Estimated by a model fitted to DFT

{"compound": "monoclinic HfO2", "system": "Ta substituting for Hf with Ti on the Hf sublattice as its nearest neighbour", "method": "estimated HSE06", "remark": "shallow levels aren't counted", "position of the -2/-3 level above the VBM [eV]": 5.63}